Estimated by a model fitted to DFT

monoclinic HfO2, P substituting O and migrating via a O vacancy in charge state +1 / estimated r2SCAN / diffusion barrier: 2.57 eV
4H-SiC, nearest-neighbor pair of interstitial H and a Sn_Si substitution / ML-HSE06 (remark: shallow levels aren't counted) / energy of the +1/-1 transition above the valence band top: 1.81 eV
alpha-Al2O3 in R-3c, Cl_O-S_O complex / estimated HSE06 (remark: shallow levels aren't counted) / location of ε(+2/+1) above the valence band edge: 1.41 eV
Ge-I, Zn on the Ge sublattice immediately neighbouring P occupying one Ge site / ML-predicted HSE06 / complex binding energy, P_Ge(+1) + Zn_Ge(-2) → P_Ge–Zn_Ge(-1): 0.9 eV